## Sr2Ta15N32 (R-3), neutral Ta vacancy, Ta-rich
ML-DFT (r2SCAN) results
formation energy: 8.13 eV

## Sr5Pt2WO12 (Cm), neutral platinum vacancy (V_Pt), μ_Pt at the Pt-rich limit
ML-DFT (r2SCAN) results
formation energy: 4.00 eV

## Sr2Cd3TeSe8 (Cmcm), neutral tellurium vacancy (V_Te), μ_Te at the Te-rich limit
ML-r2SCAN+rVV10 results
formation energy: 1.72 eV

## SrCa3Li (Cmmm), neutral calcium vacancy (V_Ca), μ_Ca at the Ca-rich limit
ML-DFT (r2SCAN) results
formation energy: 0.87 eV